Surrogate-model predictions

Task: estimate the estimated HSE06 result for an In atom occupying a Ti site next to an Y atom occupying a Ti site in anatase TiO2.
Answer: binding energy (positive if they attract) (In_Ti(0) + Y_Ti(+1) → In_Ti–Y_Ti(+1)) 0.35 eV

Q: What does estimated HSE06 give for As_Zr with a neighbouring V_Zr in the -3 charge state in monoclinic ZrO2?
A: The migration enthalpy is 3.45 eV.

Task: estimate the surrogate HSE06 result for a complex of substitutional Si on the Hf sublattice and W replacing a Hf atom in polar orthorhombic HfO2.
Answer: complex binding energy, Si_Hf(+1) + W_Hf(+2) + h⁺ → Si_Hf–W_Hf(+4) 0.21 eV

Task: estimate the surrogate HSE06 result for As on O's site next to Sn on Ga's site in InGaZnO4 in P2/m (an ordered alloy) (remark: shallow levels aren't counted).
Answer: transition level above valence band (+6/+4) 0.55 eV

Q: What does ML-predicted HSE06 give for interstitial gold diffusion in CaF2 in Fm-3m (fluorite-type, charge -1)?
A: The energy barrier for diffusion (excluding formation) is 1.02 eV.

Task: estimate the surrogate HSE06 result for the Si-on-Ga substitution in the first coordination shell of one O atom in an interstitial position in In0.5Ga0.5As, with In and Ga in alternate (001) planes (the real alloy is mostly random).
Answer: binding energy for all-neutral constituents 0.35 eV

Q: What does ML-predicted HSE06 give for the Cr interstitial [0] in BeO in P63mc (wurtzite)?
A: The energy barrier for diffusion (excluding formation) is 1.18 eV.

Task: estimate the ML-estimated HSE06 result for an extra Li atom between lattice sites in the first coordination shell of one Ga atom in place of a host O atom in α-quartz SiO2 (remark: shallow levels aren't counted).
Answer: transition level above valence band (+4/+3) 0.84 eV

Task: estimate the surrogate HSE06 result for Cu on Zn's site next to Te on O's site in wurtzite ZnO.
Answer: energy lowering upon pairing, Cu_Zn(0) + Te_O(+1) → Cu_Zn–Te_O(+1) 0.95 eV

Task: estimate the surrogate r2SCAN result for Hf on the B site paired with a B vacancy [+1] in BAs (zinc-blende).
Answer: migration barrier 4.01 eV

Task: estimate the estimated HSE06 result for the 0 state of Se in interstitial configuration in Al2O3 in C2/m (θ-phase).
Answer: migration barrier 0.21 eV

Task: estimate the ML-HSE06 result for Sn on Si's site next to interstitial vanadium (V, which isn't a vacancy) in diamond cubic Si in Fd-3m.
Answer: binding energy (energy released on pairing) for Sn_{Si}^{×} + vanadium_{i}^{•} ⇌ (Sn_{Si}–vanadium_{i})^{•} 0.17 eV

Task: estimate the surrogate HSE06 result for the Zn_La substitutional defect in the first coordination shell of one Sn atom in place of a host Al atom in rhombohedral perovskite LaAlO3.
Answer: binding energy (attraction positive) for Sn_Al(0) + Zn_La(-2) → Sn_Al–Zn_La(-2) 0.71 eV

Task: estimate the ML-predicted HSE06 result for Mg on Al's site next to interstitial O in wurtzite AlN.
Answer: binding energy associated with Mg_Al(-1) + O_i(0) → Mg_Al–O_i(-1) 0.4 eV

Q: What does ML-predicted r2SCAN give for W_i in charge state +3 in rhombohedral LiTaO3?
A: The kinetic barrier to long-range diffusion is 2.67 eV.

Q: What does ML-predicted r2SCAN give for vacancy-mediated Cd_Ga (V_Ga partner) in the -3 charge state in Ga2O3 in C2/m (β-phase)?
A: The migration barrier is 2.1 eV.